About these data: all values are estimated by a machine-learned model of the named method and are neither calculated nor measured. Some random noise has been added.

ML-r²SCAN puts the interfacial segregation energy (energy at the preferred interface site, taking the semiconductor interior as zero) for an interface between Tl (hcp) and SiGe(100) containing the boron-on-Si substitution (remark: an idealized interface) at -0.1 eV.
We report the ML-HSE06 pairing energy (energy cost of separating the pair) for neutral pair from neutral constituents for Sn_Si-Bi_Si in quartz (O2Si) (#154) as about 1.1 eV.
The relaxed separation energy per unit area obtained with ML-r2SCAN+rVV10 for the CuPd(110)/LaAlO3(10-14) stack with a sheet density of 9.9e14 nitrogen atoms per cm² between the layers (remark: this method failed a lab check: a work of adhesion's change between two substrates) is 0.2 J/m^2.
The ML-r²SCAN functional places the relaxed work of adhesion for Sn(100) in contact with ZrN(001) across an interface containing 1.9e14 atoms/cm² of chlorine (remark: not checked against measurements) at 0.49 J/m^2.
Question: For tellurium on the Se sublattice in the first coordination shell of one phosphorus atom in place of a host Mo atom in 1L-MoSe2 (remark: all defects neutral), what is the defect-pair binding energy in ML-HSE06? Answer: 0.2 eV.
Property: pairing energy (neutral defects, positive if bound); system: Mn on Si's site next to Se on Ge's site in zinc-blende SiGe (F-43m, an ordered alloy); ML-HSE06 value: 2.3 eV.
